Surrogate-model predictions:

| formula | space group | method | bulk modulus [GPa] |
|---|---|---|---|
| Ga₁₆Bi₈SbAsS₃₅ | P2₁/c, No. 14 | ML-r²SCAN | 27.6 |
| PaSiTe | P4̄3m, No. 215 | ML-r²SCAN | 91 |
| Zr₂N | P4/mmm, No. 123 | ML-r²SCAN | 177 |
| W₂SnIr | Pmm2, No. 25 | ML-r²SCAN | 249 |